Within ML-r2SCAN, the (001) surface of Ba3Ca3Si2S10 (Pnma) is found to have an E_vac − E_VBM of 4.6 eV.
Within ML-r2SCAN+rVV10, In3As5F12 (Cc) is found to have an effective hole mass of 3.0 mₑ.
Within ML-r2SCAN with HSE06's shift, amorphous Si88Mg8Al4 oxide (remark: a learned potential made the glass; this method failed a lab check) is found to have a predicted optical band gap E_g from the Tauc plot of 7.2 eV.
the In0.1875Al0.75Ga0.0625P/In0.0625Al0.8125Ga0.125As heterojunction, strained to GaAs (001) was studied in ML-HSE06 + SOC (remark: this method failed a lab check), where its band offset VBM(In0.1875Al0.75Ga0.0625P) − VBM(In0.0625Al0.8125Ga0.125As) equals -0.4 eV.
Within ML-r2SCAN, Y2CoMg9 (Pmma, #51) is found to have a formation energy of 0.0 eV per atom.
Within ML-HSE06, substitutional Ge on the As site in KAsSe2 (Pbca, #61) (remark: further charges may be stable) is found to have a (0/-1) acceptor level above the valence band of 0.8 eV.
BaAg2F6 (P21/m, #11) was studied in ML-r2SCAN, where its effective hole mass equals 14 mₑ.
Ta0.53Ti0.21Te0.19Nb0.07O2.3 glass was studied in ML-r2SCAN (remark: a learned potential made the glass), where its ε(0) equals 21.
Within ML-r2SCAN+rVV10, hexagonal CdSe(0001)A on top of tetragonal Ta2Se(001) (remark: this method failed a lab check) is found to have a work of separation per unit area of 0.4 J m-2.
the (001) HfMnSiH surface (P4/nmm, #129) was studied in ML-r2SCAN, where its work function Φ equals 4.0 eV.
Si0.33B0.31W0.21La0.15O1.98 glass was studied in ML-r2SCAN (remark: a learned potential made the glass), where its ε(0) equals 7.2.
Within ML-r2SCAN, Si0.6Sr0.28Al0.07Ti0.05O1.685 glass (remark: a learned potential made the glass) is found to have a formation energy per atom (ΔE_f) of -3.1 eV per atom.
Within ML-r2SCAN, Cu2MoO5 (I41/a, #88) is found to have a high-frequency dielectric constant of 5.6.
Ni21Sn8Sb16Pd3 (P-1, #2) was studied in ML-r2SCAN, where its shear modulus μ equals 51 GPa.
KYSe2 (R-3m, #166) was studied in ML-r2SCAN, where its electronic part of the relative permittivity at the r²SCAN level equals 5.0.
Rb4Lu4ZnP7S24 (P1, #1) was studied in ML-r2SCAN+rVV10, quasi-harmonic to first order, where its r2SCAN-calculated average linear thermal expansivity at T = 300 K equals 17 10⁻⁶/K.
orthorhombic GdScO3(001) grown on hexagonal CdS(11-20) was studied in ML-r2SCAN+rVV10 with HSE06 band edges (remark: 4f levels left out), where its band offset VBM(GdScO3) − VBM(CdS) equals -0.7 eV.
Within ML-r2SCAN+rVV10, the (010) RbYHgTe3 surface (Cmcm, #63) is found to have an E_vac − E_VBM of 3.1 eV.
La2Hf2O5Se2 (I4/mmm) was studied in ML-r2SCAN, where its high-frequency dielectric constant equals 5.2.
Within ML-r2SCAN+rVV10, Ag2MgGeS4 (I-4, #82) is found to have an isotopically pure average lattice thermal conductivity at 300 K (r2SCAN, BTE) of 0.6 W/mK.
Within ML-r2SCAN+rVV10, CuPd(110)/rock salt-structured VN(110) (remark: this method failed a lab check) is found to have an interface separation energy of 3.1 J m-2.
half-Heusler YPtSb(100) grown on tetragonal BiOI(001) was studied in ML-r2SCAN+rVV10 with HSE06 band edges, where its band offset VBM(YPtSb) − VBM(BiOI) equals 2.9 eV.
LaYO2I2 (P4mm) was studied in ML-r2SCAN (remark: without LO-TO splitting), where its highest optical phonon frequency at Γ equals 478 cm^-1.
RuAl(110)/rock salt-structured KBr(001) was studied in ML-r2SCAN+rVV10 (remark: this method failed a lab check), where its interface separation energy equals 0.5 J m-2.
Al0.59La0.28Zr0.09Hf0.04OxNy glass (N/(N+O) = 0.39) was studied in ML-r2SCAN (remark: a learned potential made the glass), where its ε(0) equals 17.
Within an ML model of a dielectric-dependent hybrid + SOC, the β-AlIn0.25Ga0.75O3/β-AlGaO3 heterojunction, strained to β-Al0.25Ga1.75O3 (010) (remark: this method failed a lab check) is found to have a band offset VBM(β-AlIn0.25Ga0.75O3) − VBM(β-AlGaO3) of -0.1 eV.
Within ML-r2SCAN+rVV10 with HSE06 band edges, CuPd(110)/HfO2(100) (polar orthorhombic hafnia type) is found to have a barrier height Φ_Bn of 2.2 eV.
Within ML-r2SCAN, VPt2B (Fmm2, #42) is found to have a formation energy of -0.5 eV per atom.
Within ML-HSE06 + SOC, the Si0.0625Ge0.875Sn0.0625/Hg0.5625Cd0.4375S0.875Te0.125 heterojunction, strained to InP (110) (remark: this method failed a lab check) is found to have a band offset VBM(Si0.0625Ge0.875Sn0.0625) − VBM(Hg0.5625Cd0.4375S0.875Te0.125) of 1.1 eV.
ZnVO2 (Imma) was studied in ML-r2SCAN+U and HSE06, where its static relative permittivity equals 11.
cubic HfN(100) on top of layered LiNbO2(0001) was studied in ML-r2SCAN+rVV10 (remark: this method failed a lab check), where its work of separation per unit area equals 0.8 J m-2.
Within ML-r2SCAN+rVV10, orthorhombic LaGaO3(110) on top of cubic C(111), fit 3 (remark: this method failed a lab check) is found to have a work of separation per unit area of 3.0 J m-2.